Machine-learning estimates, not calculations

Calculations on Ti on interstitial sites in the +2 charge state in 3C-SiC with ML-estimated HSE06 yield a diffusion barrier of 2.62 eV. Calculations on Mn on interstitial sites in charge state -1 in SiGe (space group F-43m) (ordered zinc-blende) with ML-r2SCAN yield a kinetic barrier to long-range diffusion of 0.72 eV. With ML-estimated r2SCAN, we obtain for interstitial Pd [0] in GaP (zinc-blende) a kinetic barrier to long-range diffusion of 0.47 eV. With ML-predicted r2SCAN, we obtain for N(i) [-1] in YF3 (space group Pnma) (orthorhombic) a migration barrier of 0.85 eV.